Estimates, from a fitted model

# ML-estimated fundamental gap [eV]
Sb2SrS4: 1.78
HgAl0.04In1.96Te4 [I-4]: 1.03
Ir6Al32S21: 1.83
SiTe3Ga2: 1.10
Pr2Ru2W2Se2O11: 1.27
Cs2NaY0.95Gd0.05I6: 3.71
CS1.9O0.1: 3.91
Ca3Si0.92Ge0.08O: 0.83